Estimated by a model fitted to DFT

With estimated r2SCAN+rVV10, we obtain for NbIr3(111) on a ZrB2(0001) substrate a work of separation of 6.1 J/m². Calculations on GaP(100) on a SrTiN2(001) substrate with estimated r2SCAN+rVV10 yield a work of separation of 1.3 J/m².